Surrogate-model predictions

| crystal | theory | remark | interface separation energy [J/m^2] |
|---|---|---|---|
| Hf₂Ge(211) (I4/mcm) with a VN(100) (Fm3̄m) overlayer | ML-r2SCAN+rVV10 | - | 2.9 |
| K₂S(110) (Fm3̄m) with a TlBiS₂(0001) (R3̄m) overlayer | ML-r2SCAN+rVV10 | - | 0.4 |
| I4/mmm WSi2(110) on C2/m MnPS3(001) | ML-r2SCAN+rVV10 | this method failed a lab check: work of separation | 0.8 |
| AgGaSe₂(101) (I4̄2d) with a TaB₂(101̄2) (P6/mmm) overlayer | ML-r2SCAN+rVV10 | this method failed a lab check: work of separation | 2.4 |
| RuO₂(100) (P4₂/mnm) with a Ru₅Si₃(010) (Pbam) overlayer | ML-r2SCAN+rVV10 | - | 3.1 |
| P4/mmm Sr2Nb5O9(001) on P63/mmc PdTe(0001) | ML-r2SCAN+rVV10 | - | 1.2 |
| CuSe₂(010) (Pnnm) with an YSi₂(101) (I4₁/amd) overlayer | ML-r2SCAN+rVV10 | - | 2.2 |
| Sc₃InN(100) (Pm3̄m) with a LuMg(111) (Pm3̄m) overlayer | ML-r2SCAN+rVV10 | - | 2.1 |
| SrSb₂O₆(101̄2) (P3̄1m) with a Nb₃Ge(100) (Pm3̄n) overlayer | ML-r2SCAN+rVV10 | this method failed a lab check: work of separation | 3.6 |
| Ba₂PCl(0001) (R3̄m) with a KDyS₂(0001) (R3̄m) overlayer | ML-r2SCAN+rVV10 | - | 0.1 |
| LiBr(110) (Fm3̄m) with a CoPt(101) (P4/mmm) overlayer | ML-r2SCAN+rVV10 | this method failed a lab check: work of separation | 0.7 |
| Cmcm CrB(021) on Fddd TiGe2(010) | ML-r2SCAN+rVV10 | - | 3.4 |
| Bi₂SiO₅(100) (Cmc2₁) with a TaP(001) (I4₁md) overlayer | ML-r2SCAN+rVV10 | this method failed a lab check: work of separation | 3.6 |
| Sr₄As₂O(001) (I4/mmm) with a Nb₃Se₄(112̄0) (P6₃/m) overlayer | ML-r2SCAN+rVV10 | this method failed a lab check: work of separation | 0.6 |
| HfTe₂(0001) (P3̄m1) with a MoSi₂(110) (I4/mmm) overlayer | ML-r2SCAN+rVV10 | - | 0.8 |
| P-6m2 ZrTe(11-20) on Cmmm Ta5B6(010) | ML-r2SCAN+rVV10 | - | 2.5 |